# Neural-network predictions for materials that may not exist (not calculations)

When BeTi on a-ZrO<sub>2</sub>, interfacial oxygen 4.5 nm⁻² is calculated with ML-r²SCAN (remark: a learned potential made the glass), the work of separation with slabs frozen at the interface geometry is 4.0 J/m2.

When crystalline Hf<sub>3</sub>TaC<sub>4</sub> on a-HfO<sub>2</sub> is calculated with ML-r²SCAN (remark: a learned potential made the glass), the work of separation with slabs frozen at the interface geometry is 2.0 J/m2.

We ran ML-r²SCAN on crystalline W<sub>3</sub>ScN<sub>4</sub> on a-Al<sub>2</sub>O<sub>3</sub> (remark: a learned potential made the glass) and found that its work of separation with slabs frozen at the interface geometry is 1.5 J/m2.

When crystalline PdRe on a-SiO<sub>2</sub> is calculated with ML-r²SCAN (remark: a learned potential made the glass), the work of separation with slabs frozen at the interface geometry is 0.8 J/m2.

We ran ML-r²SCAN on crystalline Nb3Au on amorphous Al2O3 (remark: a learned potential made the glass) and found that its work of separation with slabs frozen at the interface geometry is 2.7 J/m2.

When IrOs on a-Al<sub>2</sub>O<sub>3</sub>, interfacial oxygen 7 nm⁻² is calculated with ML-r²SCAN (remark: a learned potential made the glass), the work of separation with slabs frozen at the interface geometry is 1.5 J/m2.

When crystalline Zr<sub>3</sub>TiN<sub>4</sub> on a-HfO<sub>2</sub> is calculated with ML-r²SCAN (remark: a learned potential made the glass), the work of separation with slabs frozen at the interface geometry is 2.2 J/m2.

When Pt<sub>3</sub>Cu on a-HfO<sub>2</sub> is calculated with ML-r²SCAN (remark: a learned potential made the glass), the work of separation with slabs frozen at the interface geometry is 1.7 J/m2.

When crystalline Zr<sub>3</sub>ScN<sub>4</sub> on a-HfSiO<sub>4</sub>, interfacial oxygen 4.5 nm⁻² is calculated with ML-r²SCAN (remark: a learned potential made the glass), the work of separation with slabs frozen at the interface geometry is 3.4 J/m2.

When crystalline CuPt on amorphous Al2O3 with 4.5 O/nm² between them is calculated with ML-r²SCAN (remark: a learned potential made the glass), the work of separation with slabs frozen at the interface geometry is 1.8 J/m2.

When crystalline HfTiC<sub>2</sub> on a-ZrO<sub>2</sub> is calculated with ML-r²SCAN (remark: a learned potential made the glass), the work of separation with slabs frozen at the interface geometry is 2.1 J/m2.

We ran ML-r²SCAN on largely disordered LuZr on a-HfO<sub>2</sub> (remark: a learned potential made the glass) and found that its work of separation with slabs frozen at the interface geometry is 4.4 J/m2.

We ran ML-r²SCAN on crystalline Zr<sub>3</sub>HfN<sub>4</sub> on a-Al<sub>2</sub>O<sub>3</sub> (remark: a learned potential made the glass) and found that its work of separation with slabs frozen at the interface geometry is 1.3 J/m2.

When largely disordered La on amorphous ZrO2 is calculated with ML-r²SCAN (remark: a learned potential made the glass), the work of separation with slabs frozen at the interface geometry is 4.2 J/m2.

When IrCr on amorphous HfSiO4 is calculated with ML-r²SCAN (remark: a learned potential made the glass), the work of separation with slabs frozen at the interface geometry is 1.5 J/m2.

We ran ML-r²SCAN on Bi<sub>3</sub>Au on a-Al<sub>2</sub>O<sub>3</sub> (remark: a learned potential made the glass) and found that its work of separation with slabs frozen at the interface geometry is 0.2 J/m2.

We ran ML-r²SCAN on Rh<sub>3</sub>Ca on a-HfO<sub>2</sub> (remark: a learned potential made the glass) and found that its work of separation with slabs frozen at the interface geometry is 2.7 J/m2.

When crystalline Nb<sub>3</sub>MoN<sub>4</sub> on a-SiO<sub>2</sub> is calculated with ML-r²SCAN (remark: a learned potential made the glass), the work of separation with slabs frozen at the interface geometry is 0.9 J/m2.

We ran ML-r²SCAN on Zn3Ba on amorphous HfO2 (remark: a learned potential made the glass) and found that its work of separation with slabs frozen at the interface geometry is 1.8 J/m2.

We ran ML-r²SCAN on crystalline Zr<sub>3</sub>Rh on a-HfO<sub>2</sub>, interfacial oxygen 2 nm⁻² (remark: a learned potential made the glass) and found that its work of separation with slabs frozen at the interface geometry is 3.9 J/m2.

When crystalline Nb<sub>3</sub>ZrC<sub>4</sub> on a-HfSiO<sub>4</sub> is calculated with ML-r²SCAN (remark: a learned potential made the glass), the work of separation with slabs frozen at the interface geometry is 1.1 J/m2.

We ran ML-r²SCAN on largely disordered BeMo on a-HfO<sub>2</sub> (remark: a learned potential made the glass) and found that its work of separation with slabs frozen at the interface geometry is 2.9 J/m2.

When crystalline Pt on a-SiO<sub>2</sub> is calculated with ML-r²SCAN (remark: a learned potential made the glass), the work of separation with slabs frozen at the interface geometry is 0.4 J/m2.

We ran ML-r²SCAN on crystalline Ta<sub>3</sub>HfN<sub>4</sub> on a-HfO<sub>2</sub> (remark: a learned potential made the glass) and found that its work of separation with slabs frozen at the interface geometry is 1.2 J/m2.

When Ba<sub>3</sub>Zn on a-Al<sub>2</sub>O<sub>3</sub> is calculated with ML-r²SCAN (remark: a learned potential made the glass), the work of separation with slabs frozen at the interface geometry is 2.4 J/m2.

We ran ML-r²SCAN on W<sub>3</sub>Hf on a-HfO<sub>2</sub> (remark: a learned potential made the glass) and found that its work of separation with slabs frozen at the interface geometry is 3.4 J/m2.

When AlMo on amorphous Al2O3 is calculated with ML-r²SCAN (remark: a learned potential made the glass), the work of separation with slabs frozen at the interface geometry is 1.6 J/m2.

When RuCu on a-SiO<sub>2</sub> is calculated with ML-r²SCAN (remark: a learned potential made the glass), the work of separation with slabs frozen at the interface geometry is 0.5 J/m2.

We ran ML-r²SCAN on largely disordered BaZr on a-HfSiO<sub>4</sub> (remark: a learned potential made the glass) and found that its work of separation with slabs frozen at the interface geometry is 2.8 J/m2.

We ran ML-r²SCAN on crystalline MgWC2 on amorphous Al2O3 (remark: a learned potential made the glass) and found that its work of separation with slabs frozen at the interface geometry is 1.7 J/m2.

When Co3Sr on amorphous ZrO2 is calculated with ML-r²SCAN (remark: a learned potential made the glass), the work of separation with slabs frozen at the interface geometry is 2.3 J/m2.

We ran ML-r²SCAN on Al<sub>3</sub>Y on a-Al<sub>2</sub>O<sub>3</sub>, interfacial oxygen 2 nm⁻² (remark: a learned potential made the glass) and found that its work of separation with slabs frozen at the interface geometry is 2.1 J/m2.